Approximate values: calculated results with some random noise added.

Result for Feᵢ migration in anatase O₂Ti (I4₁/amd, tetragonal, q = +3, unpaired electrons: 5), approximate hybrid DFT (HSE06) level, E_mig for 3D diffusion: 0.35 eV.
The table lists the approximate hybrid DFT (HSE06) energy change on moving the impurity from the main interface site to the Ga site in the second atomic layer of In₀.₂₅Ga₀.₇₅As for B substituting for Ga or In at the In₀.₂₅Ga₀.₇₅As/GaAs(001) interface (1.56×10¹⁴ per cm²) as 0.00 eV.
Estimated conduction band offset ΔEc (positive if lower in GaAs₀.₄₃₇₅P₀.₀₆₂₅Sb₀.₅) for the GaAs₀.₄₃₇₅P₀.₀₆₂₅Sb₀.₅/In₀.₆₈₇₅Ga₀.₃₁₂₅P₀.₅₆₂₅Sb₀.₄₃₇₅ heterojunction on a (110) InP substrate (approximate HSE06 + spin-orbit coupling): about -0.28 eV.
Entry for the In_Ge substitutional defect with 2 Ti, 1 Ge and 2 Si nearest neighbors at site 3 in plane 1 of Si₀.₅Ge₀.₅/a-Ti₀.₃₃(Si,Ge)0.67 interface sample 3: approximate HSE06 + spin-orbit coupling electron barrier height shift = about 0.22 eV.
The predicted unrelaxed W_sep for the Pd₃Be/amorphous Al₂O₃ interface (remark: a learned potential made the glass), using approximate DFT (r2SCAN), is about 1.00 J m⁻².
With exchange and correlation described by approximate DFT (r2SCAN), the vacancy formation energy (VFE) for the Ti–vacancy pair moving on the Ir sublattice in fcc Ir (Fm3̄m, cubic) is about 1.83 eV.
Approximate DFT (r2SCAN) predicts the activation barrier for 3D migration (upper bound) for the Ag–vacancy pair moving on the Ti sublattice in hcp Ti (P6₃/mmc, hexagonal) to be 0.89 eV.
[approximate DFT (r2SCAN)] The vacancy formation energy (VFE) for Pd migration by the vacancy mechanism in Rh (Fm-3m, fcc, on Rh's site, paired with a vacancy of Rh) is 1.7 eV.
Within the approximate r2SCAN with HSE06 band edges approximation, the electron barrier height for MoN on 6H-SiC(000-1) (remark: this method failed its lab check) takes the value 1.28 eV.
Approximate DFT (r2SCAN) puts the lowest energy found at a separation of 4.78 Å relative to the nearest-neighbor pair (charge state +1) for the (Al_Ga–F_O) defect complex in indium gallium zinc oxide InGaZnO₄ (P2/m, monoclinic, an ordered alloy) at about 0.16 eV.
Result for the Pt(Ni) alloy at 400 K, approximate DFT (r2SCAN) level, ΔE_seg (deepest site): about -0.03 eV.
Here the (+1/+2) defect level above the top of the valence band for the (S_N–Ti_Al) defect complex in 2H-AlN is given by approximate DFT (r2SCAN) as 2.2 eV.
Property: change in the band discontinuities ΔEv and ΔEc (InAs minus GaSb); system: substitutional N on the Sb site at the InAs/GaSb(001) interface (0.66×10¹⁴ per cm²); approximate DFT (r2SCAN) value: about 0.0 eV.
At the approximate HSE06 + spin-orbit coupling level, the valence band offset ΔEv (positive if lower in GaAs₀.₉₃₇₅P₀.₀₆₂₅) for the InAlP (In fraction 0.5)/GaAsP (P fraction 0.0625) heterojunction on a (001) AlAs₀.₇₅P₀.₂₅ substrate is about -0.9 eV.
This section concerns the (B_Al–Ge_Al) defect complex in wurtzite AlN (P6₃mc, hexagonal), whose pair binding energy (EF = Ev + Eg/2, positive if bound) in approximate hybrid DFT (HSE06) is 0.16 eV.
